| Formula | Functional | n-type Schottky barrier [eV] |
|---|---|---|
| CuAu(101)/ZrO2(−111) (baddeleyite type) | ML-r²SCAN+rVV10 with HSE06 band edges | 1.7 |
| Hf(0001)/In2O3(01−12) (corundum type) | ML-r²SCAN+rVV10 with HSE06 band edges | -0.6 |
| Ta(110)/scheelite-structured PbWO4(101) | ML-r²SCAN+rVV10 with HSE06 band edges | 1.3 |
| Zr(0001)/thortveitite-structured Y2Si2O7(110) | ML-r²SCAN+rVV10 with HSE06 band edges | 1.6 |
| Ni(111)/wurtzite-structured ZnO(11−20) | ML-r²SCAN+rVV10 with HSE06 band edges | 0.2 |
| Al3Sc(111) on NaF(001) (rock salt structure) | ML-r²SCAN+rVV10 with HSE06 band edges | 2.8 |
| Ta(110)/Ga2O3(100) (β-gallia type) | ML-r²SCAN+rVV10 with HSE06 band edges | 0.2 |
| Pt(001)/wurtzite-structured ZnO(11−20) | ML-r²SCAN+rVV10 with HSE06 band edges | 0.6 |
| Sn(100) on BaO-ended BaZrO3(001) (cubic perovskite structure) | ML-r²SCAN+rVV10 with HSE06 band edges | 1.3 |
| Co(0001)/scheelite-structured CaWO4(001) | ML-r²SCAN+rVV10 with HSE06 band edges | 1.4 |
| Sc(0001)/ZrO2(100) (polar orthorhombic hafnia type) | ML-r²SCAN+rVV10 with HSE06 band edges | 0.9 |
| Ir(111) on Ta2O5(100) (B-type pentoxide structure) | ML-r²SCAN+rVV10 with HSE06 band edges | 1.3 |
| La(111) on Sr-ended SrHfO3(101) (orthorhombic perovskite structure) | ML-r²SCAN+rVV10 with HSE06 band edges | 1.3 |
| Cd(0001) on LaInO3(001) (orthorhombic perovskite structure) | ML-r²SCAN+rVV10 with HSE06 band edges | 1.5 |
| CuZn(110)/A-type sesquioxide-structured La2O3(0001) | ML-r²SCAN+rVV10 with HSE06 band edges | 2.4 |
| Co(0001)/fluorite-structured BaF2(111) | ML-r²SCAN+rVV10 with HSE06 band edges | 3.3 |
| CoAl(110)/β-YF3-structured YF3(111) | ML-r²SCAN+rVV10 with HSE06 band edges | 3.8 |
| Au(111)/rock salt-structured KCl(110) | ML-r²SCAN+rVV10 with HSE06 band edges | 3.6 |
| Ir(001)/rock salt-structured NaCl(001) | ML-r²SCAN+rVV10 with HSE06 band edges | 3.2 |
| In(101)/C(110) (diamond type) | ML-r²SCAN+rVV10 with HSE06 band edges | 4.1 |
| Sn(100) on YF3(010) (β-YF3 structure) | ML-r²SCAN+rVV10 with HSE06 band edges | 3.7 |
| Fe(110)/scheelite-structured CaWO4(112) | ML-r²SCAN+rVV10 with HSE06 band edges | 1.2 |
| Fe(110) on KTaO3(110) (cubic perovskite structure) | ML-r²SCAN+rVV10 with HSE06 band edges | -0.3 |
| Mo(110)/molybdite-structured MoO3(100) | ML-r²SCAN+rVV10 with HSE06 band edges | 0.3 |